Estimates for ideal, clean interfaces

{"formula": "C2/m Nb2Se(001) deposited on R-3m Y2C(10-14)", "xc": "ML-estimated r2SCAN+rVV10", "work of separation [J m-2]": 1.7}
{"formula": "Fm-3m Cu(110) deposited on C2/m BaBiO3(10-1)", "xc": "ML-estimated r2SCAN+rVV10", "remark": "this method failed a lab check: work of separation", "work of separation [J m-2]": 2.1}
{"formula": "Pnma LaYO3(100) deposited on Pnma SrHfO3(010)", "xc": "ML-estimated r2SCAN+rVV10", "work of separation [J m-2]": 1.6}
{"formula": "I4/m Ti5Se4(100) on Fm-3m Pd(100)", "xc": "ML-estimated r2SCAN+rVV10", "work of separation [J m-2]": 2.5}
{"formula": "R-3m HgIn(10-14) deposited on Fm-3m NbC(100)", "xc": "ML-estimated r2SCAN+rVV10", "work of separation [J m-2]": 1.1}
{"formula": "P4_2/mnm IrO2(101) deposited on P6_3/mmc WB2(0001)", "xc": "ML-estimated r2SCAN+rVV10", "work of separation [J m-2]": 5.3}
{"formula": "P-3m1 Ag2BaS2(0001) deposited on Fm-3m ZrO2(110)", "xc": "ML-estimated r2SCAN+rVV10", "work of separation [J m-2]": 1}
{"formula": "Pna2_1 CdP2(010) deposited on Pca2_1 ZrO2(100)", "xc": "ML-estimated r2SCAN+rVV10", "work of separation [J m-2]": 0.6}
{"formula": "R-3m Y2C(0001) on Pm-3n Nb3Au(111)", "xc": "ML-estimated r2SCAN+rVV10", "work of separation [J m-2]": 2.7}
{"formula": "Cmcm Nb2B3(111) on Pm-3m AuZn(100)", "xc": "ML-estimated r2SCAN+rVV10", "work of separation [J m-2]": 2.9}
{"formula": "Cmcm Hf3AlN(001) deposited on I4/mcm Mo5Si3(101)", "xc": "ML-estimated r2SCAN+rVV10", "work of separation [J m-2]": 4.3}
{"formula": "P6_3/mmc Hf3Al3C5(0001) deposited on P6_3/m PrBr3(10-10)", "xc": "ML-estimated r2SCAN+rVV10", "remark": "this method failed a lab check: work of separation", "work of separation [J m-2]": 0.7}
{"formula": "P6/mmm ThIr5(11-21) deposited on P3_121 BeF2(10-10)", "xc": "ML-estimated r2SCAN+rVV10", "remark": "this method failed a lab check: work of separation", "work of separation [J m-2]": 1.1}
{"formula": "Pm-3m NdZn(111) deposited on F-43m YPtSb(110)", "xc": "ML-estimated r2SCAN+rVV10", "remark": "this method failed a lab check: work of separation", "work of separation [J m-2]": 2.1}
{"formula": "Cmcm ScSi(010) deposited on I4/mmm Ba2ZnN2(101)", "xc": "ML-estimated r2SCAN+rVV10", "remark": "this method failed a lab check: work of separation", "work of separation [J m-2]": 1.3}
{"formula": "Fd-3m LuRh2(111) deposited on P4/nmm SnO(001)", "xc": "ML-estimated r2SCAN+rVV10", "remark": "this method failed a lab check: work of separation", "work of separation [J m-2]": 1.9}
{"formula": "Fm-3m TbAs(100) on F-43m ZnTe(110)", "xc": "ML-estimated r2SCAN+rVV10", "remark": "this method failed a lab check: work of separation", "work of separation [J m-2]": 0.6}
{"formula": "P4/nmm LaSF(001) deposited on Fd-3m C(111)", "xc": "ML-estimated r2SCAN+rVV10", "work of separation [J m-2]": 1.9}
{"formula": "Ta(110) on B-ended AlB2(0001) (aluminium diboride structure)", "xc": "ML-estimated r2SCAN+rVV10", "remark": "this method has passed no lab check, and failed one on pairs that react", "work of separation [J m-2]": 5.6}
{"formula": "Fm-3m Ac(111) deposited on P4_12_12 Ti5Si4(100)", "xc": "ML-estimated r2SCAN+rVV10", "work of separation [J m-2]": 2.4}
{"formula": "C2/c BiVO4(010) deposited on F-43m CuCl(100)", "xc": "ML-estimated r2SCAN+rVV10", "work of separation [J m-2]": 0.7}
{"formula": "Cu3Au(111)–fluorite-structured CaF2(110) interface", "xc": "ML-estimated r2SCAN+rVV10", "remark": "this method failed a lab check: a work of adhesion's change between two substrates", "work of separation [J m-2]": 0.5}
{"formula": "Fddd BaAu2P4(001) deposited on Fm-3m CaF2(111)", "xc": "ML-estimated r2SCAN+rVV10", "work of separation [J m-2]": 0.3}
{"formula": "Cd(0001) on O-ended PtCoO2(0001) (delafossite structure)", "xc": "ML-estimated r2SCAN+rVV10", "remark": "this method has passed no lab check, and failed one on pairs that react", "work of separation [J m-2]": 2.4}